Estimates, from a fitted model

# ML-estimated total thermal conductivity [W/(m K)]; ML-estimated hardness [gigapascals]; ML-estimated highest phonon frequency [cm-1]; ML-estimated Debye temperature [K]
Al₃CeSr₄O₁₀: 1.91 8 837 472
CuCr₁.₅Sn₀.₅S₄: 1.49 3.9 389 319
SBr₄: 0.98 0.47 414 116
SrH₂O₂: 8.1 2.5 3942 337
Ti₂HoLiSiO₈: 1.95 9 1008 538
Yb₀.₈₅Sr₀.₁₅Mg₂Sb₂: 2.22 3.2 250 240
MoAs₀.₁P₁.₉: 14.8 11 511 619
NiHfSb: 11.0 5.2 236 284